1. ZrC(100) contact to 1L-Bi2Se3: ML-r2SCAN+rVV10 with HSE06 band edges (remark: this method failed a lab check) n-type barrier height -0.8 eV
2. TiC(100) contact to 1L-WSi2N4: ML-r2SCAN+rVV10 with HSE06 band edges (remark: this method failed a lab check) n-type barrier height 1.4 eV